Estimated by a model fitted to DFT

Compound	Functional	Remark	Ideal work of separation [J m-2]
Ga(010) in contact with PbWO4(001) (scheelite structure)	ML-estimated r²SCAN+rVV10	this method failed a lab check: a work of adhesion's change between two substrates	0.5
Fm-3m PtIn2(111) on I4/mmm In(101)	ML-estimated r²SCAN+rVV10	-	1.3
P63/mmc Ho(0001) on Pnma IrSi(101)	ML-estimated r²SCAN+rVV10	-	3.7
cubic SrMg(111)/fcc Pt(111) interface	ML-estimated r²SCAN+rVV10	-	3.6